{"formula": "amorphous Al35.6Ba5.7B2.6O42N14", "xc": "ML-r²SCAN with HSE06's shift", "remark": "a learned potential made the glass; this method failed a lab check", "predicted optical band gap (Tauc) [eV]": 4.66}
{"formula": "GaAl3N4", "sg": "P63mc", "case": "interstitial H", "xc": "an ML model of the study of a defect (r²SCAN, against HSE06's band edges, with one trapped carrier's self-interaction removed)", "remark": "further charges may be stable", "formation energy of the defect with the Fermi level at mid-gap, under growth conditions that favour it [eV]": 2.35}
{"formula": "tetragonal ordered Rb0.5K0.5GaF4 (110)", "sg": "#82", "xc": "ML-r²SCAN", "ionization potential (IP) [eV]": 8.76}
{"formula": "Ti3BiAl2C", "sg": "Pc", "xc": "ML-r²SCAN", "G [GPa]": 65}
{"formula": "amorphous silicon-arsenic-tellurium-sulfur (9 at.% Si, 28 at.% As, 49 at.% Te and 14 at.% S)", "xc": "ML-r²SCAN+rVV10", "remark": "a learned potential made the glass", "formation energy [eV per atom]": 0.00}
{"formula": "orthorhombic Ba2BiVO6", "sg": "#36", "xc": "ML-r²SCAN", "compression modulus [GPa]": 45.3}
{"formula": "tetragonal HfZr2Ga", "sg": "#123", "xc": "ML-r²SCAN", "ω_p [eV]": 3.90}
{"formula": "Sr0.5Pb0.5HfO3/NaTa0.25Sb0.75O3 heterojunction, coherently strained to (001)-oriented LSAT", "xc": "an ML model of a dielectric-dependent hybrid + spin-orbit coupling", "remark": "this method failed a lab check", "hole barrier from Sr0.5Pb0.5HfO3 into NaTa0.25Sb0.75O3 [eV]": 1.79}
{"formula": "amorphous Al60Hf32Nb8 oxide", "xc": "ML-r²SCAN+rVV10", "remark": "a learned potential made the glass", "ρ [g/cc]": 5.76}
{"formula": "ErAu/c-BN(110) interface", "xc": "ML-r²SCAN with HSE06 band edges", "remark": "this method failed a lab check; 4f levels left out", "n-type barrier height [eV]": 2.70}
{"formula": "PdPt2Ba6", "sg": "P21/c", "xc": "ML-HSE", "predicted band gap [eV]": 0.00}
{"formula": "tetragonal AgCu2TaS4", "sg": "#111", "case": "absolute temperature 300 K", "xc": "ML-r²SCAN", "κ_lat without phonon-isotope scattering [W/(m·K)]": 3.6}
{"formula": "orthorhombic Cs3Ga4Bi4 (013)", "sg": "#71", "xc": "ML-r²SCAN+rVV10", "E_surf [J/m^2]": 0.33}
{"formula": "monoclinic TlBiBr4", "sg": "#15", "xc": "ML-r²SCAN+rVV10", "hole effective mass [m0]": 1.76}
{"formula": "Mo3P/ZnTe(110) interface", "xc": "ML-r²SCAN", "interfacial energy [J/m^2]": 1.34}
{"formula": "Ge2O3", "sg": "Pbca", "xc": "ML-r²SCAN", "remark": "without LO-TO splitting", "ω_max(Γ) [cm-1]": 794}
{"formula": "tetragonal Fe7Ag5AuF18", "sg": "#90", "xc": "ML-r²SCAN+U", "hole effective mass [m0]": 18.5}
{"formula": "trigonal PdPt2Se6", "sg": "#162", "xc": "ML-HSE", "predicted band gap [eV]": 0.00}
{"formula": "R-3m LiPb(11-20) on Pnma SrZrO3(010)", "xc": "ML-r²SCAN+rVV10 with HSE06 band edges", "remark": "this method failed a lab check", "n-type barrier height [eV]": 0.97}
{"formula": "rhombohedral Ga4B6O15", "sg": "#146", "case": "absolute temperature 300 K", "xc": "ML-r²SCAN", "κ_lat without phonon-isotope scattering [W/(m·K)]": 7.8}
{"formula": "monoclinic CoSnTa2O8", "sg": "#15", "xc": "ML-r²SCAN+U", "hole effective mass [m0]": 9.0}
{"formula": "amorphous Si34.7Al3.4O36.5N25.4", "xc": "ML-r²SCAN+rVV10", "remark": "a learned potential made the glass", "formation energy [eV per atom]": -2.09}
{"formula": "tetragonal Pd2ZnAl4", "sg": "#123", "xc": "ML-r²SCAN", "compression modulus [GPa]": 120}
{"formula": "ScNbO4(010) deposited on ZnTe(110)", "xc": "ML-r²SCAN+rVV10 with HSE06 band edges", "hole barrier from ScNbO4 into ZnTe [eV]": -3.10}
{"formula": "C2/c GdNbO4(110) on Pmmm KAuO2(011)", "xc": "ML-r²SCAN+rVV10", "remark": "this method failed a lab check", "work of separation per unit area [J/m^2]": 0.98}
{"formula": "tetragonal Al2Ag5Pd2Au2", "sg": "#84", "xc": "ML-r²SCAN", "ΔE_f [eV per atom]": -0.24}
{"formula": "amorphous P6Se94", "xc": "ML-r²SCAN with HSE06's shift", "remark": "a learned potential made the glass; this method failed a lab check", "predicted optical band gap (Tauc) [eV]": 1.48}
{"formula": "PdCu3/3C-SiC(110) interface", "xc": "ML-r²SCAN", "interfacial energy [J/m^2]": 1.86}
{"formula": "monoclinic Sc3Bi6Te5As (001)", "sg": "#11", "xc": "ML-RPBE", "adsorption energy of atomic oxygen at the GGA-RPBE level [eV]": 0.51}
{"formula": "tetragonal Cu2ZnSnSe4", "sg": "#82", "case": "hydrogen at an interstitial site", "xc": "ML-r²SCAN with HSE06 band edges", "remark": "further charges may be stable", "charge-state transition level (0/+1) referenced to the VBM [eV]": 0.79}
{"formula": "amorphous Zr-doped Ta2O5 (23 cation % Zr)", "xc": "ML-r²SCAN", "remark": "a learned potential made the glass", "dielectric constant κ (static)": 19.8}
{"formula": "KAg2Zn3", "sg": "P6/mmm", "case": "(11-20) surface", "xc": "ML-r²SCAN", "work function φ [eV]": 3.31}